A fitted model's guesses

formula  space group  theory  effective hole mass [mₑ]
InBrCl2  P-1  ML-r²SCAN+rVV10  2.86